Estimates, from a fitted model

# ML-estimated ionization potential [electron volts]; ML-estimated Debye temperature [K]; ML-estimated highest phonon frequency [cm⁻¹]; ML-estimated formation enthalpy [eV atom⁻¹]
MnTe1.6Se0.4: 5.26 210 190 -0.46
F9K3Sb2 [P-3m1]: 7.26 230 530 -2.72
ZrS1.44Se0.56: 6.67 260 330 -1.70
Zn1.2Sn0.8N2: 5.54 460 680 -0.15
Zn0.4Sn1.6N2: 5.26 390 670 0.02